Q: What does ML-r²SCAN give for Hf3Zr4TiTl4Ge4O30 (I-4m2)?
A: The G-modulus is 73 GPa.